Rough figures, taken from calculations and perturbed at random

4H-SiC, complex of Mg replacing a Si atom and substitutional Mg on the Si sublattice / approximate HSE06 (remark: Mg_Si–Mg_Si can rearrange into a lower defect) / +1/0 transition level relative to the CBM (downward) 3.62 eV
wurtzite AlN (P63mc), carbon on the nitrogen site / approximate HSE06 (remark: C_N(+5) may not be converged; C_N(+4) may not be converged) / ε(+5/+4) measured down from the conduction band edge 5.76 eV
silicon, In-on-Si substitution as a nearest neighbour of a single Co interstitial / approximate HSE06 (remark: at or just beyond a band edge in HSE06) / CBM-referenced depth of ε(+1/0) 0.92 eV
InGaZnO4 (P2/m), first-neighbour pair formed by a single F atom replacing O and Li occupying one Zn site, an ordered alloy / approximate HSE06 / transition level below conduction band (+2/+1) 2.55 eV